Predictions of a model fitted to DFT for possibly hypothetical materials (not first-principles results).

Crystal  Space group  Method  Cohesive energy of the solid [eV/atom]
monoclinic Ba$_{12}$Pt$_5$Au  C2/m  ML-r2SCAN+rVV10  4.07